Estimates, from a fitted model

For each compound: ML-estimated static dielectric constant; ML-estimated fundamental band gap [eV]
Ti0.25Zr0.25Hf0.25Si0.01Ge0.24O2 | 23 3.9
Li2.184N0.936IO4 | 7.1 3.4
CoMnY2Se6 | 17 0.75
RbSr2HoNb2O9 | 36 3.9
EuVTaO6 | 27 2.6
BaS4O13 | 7.1 7.1
KPPbO4 | 19 4.5
BaCd0.12Fe6.88Se12 | 19 0.45
GaVGeO6 | 13 2.9
Sb0.08Ag3As0.92S3 | 22 2.0
Nd2FeO4 | 22 1.8
ErCaH8C10O7 | 5.2 4.2
NbEuCa2Se6 | 18 1.0
C2O3 | 3.4 4.6
Li2Te4O9 | 18 3.7
LiBrO3 | 6.6 5.7
Sr5Sb4O15 | 16 4.3
LiGeSbO5 | 10 4.5
Ba2YbNbCe0.018O5.79S0.25 | 36 3.6
SrTi2Pb0.95Ba0.05O6 | 582 3.3
YbK2As3N2O15 | 6.4 3.6
NiSr2Ge2O7 | 9 4.0
FeNb2Sr3O9 | 35 1.6
AgYO2 | 10 3.7